- Br3H3NY (P-1): ML-HSE06 optical permittivity ε_opt 3.09
- B3GeNa (P-43m): ML-r²SCAN optical permittivity ε_opt 8.0
- O13Te5Tl2 (P-1): ML-HSE06 optical permittivity ε_opt 4.54
- Cd2O16Ta3V3 (Pnnm): ML-HSE06, on the structure from r2SCAN optical permittivity ε_opt 4.35
- Mn2VO4 (C2/c): ML-r2SCAN+U and HSE06 optical permittivity ε_opt 5.06
- GaMo4Se8 (R3m): ML-r²SCAN ε_elec from r2SCAN 12.0
- Al2N7Ta3 (P63mc): ML-r²SCAN ε_elec from r2SCAN 9.0
- Ca2O5Sr3 (P4/nmm): ML-r²SCAN optical permittivity ε_opt 3.52
- Si2ON2 (Aea2): ML-HSE06 optical permittivity ε_opt 3.13
- orthorhombic antiperovskite Ba3OSi: ML-r2SCAN and r2SCAN+rVV10 optical permittivity ε_opt 13.6
- Fe3Ga3O28P8 (P1): ML-r2SCAN+U and HSE06 optical permittivity ε_opt 2.92
- CrMoO6Sr2 (R3m): ML-HSE06 optical permittivity ε_opt 5.87
- AlNbO8TmV (P21): ML-r²SCAN ε_elec from r2SCAN 4.67
- CaLiO6SbSi (P42/n): ML-HSE06, on the structure from r2SCAN optical permittivity ε_opt 3.24
- F4FrTl (Pbcm): ML-HSE06 optical permittivity ε_opt 2.47
- BaAl2O4 (P1): ML-r²SCAN ε_elec from r2SCAN 2.85
- NaSbTe2 (P-3m1): ML-HSE06 optical permittivity ε_opt 13.8
- Ag2K2O6SeTe (P-1): ML-r²SCAN ε_elec from r2SCAN 3.41
- Ra3S8V2 (R-3m): ML-HSE06 optical permittivity ε_opt 5.47
- BaOSb2SrZn2 (P21/m): ML-HSE06 optical permittivity ε_opt 9.1
- Be2CaGa2P4 (P1): ML-r²SCAN ε_elec from r2SCAN 9.8
- Mn3O8Si (P63mc): ML-HSE06 optical permittivity ε_opt 5.94
- Y2PO5 (C2/c): ML-HSE06 optical permittivity ε_opt 3.25
- BiNbO4 (C2221): ML-HSE06 optical permittivity ε_opt 4.93